Estimated by a model fitted to DFT

[surrogate HSE06] HfO2 in Pca2_1, complex of W incorporated on the Hf sublattice and an interstitial H atom (remark: shallow levels aren't counted): (+3/+2) defect level above the top of the valence band = 2.91 eV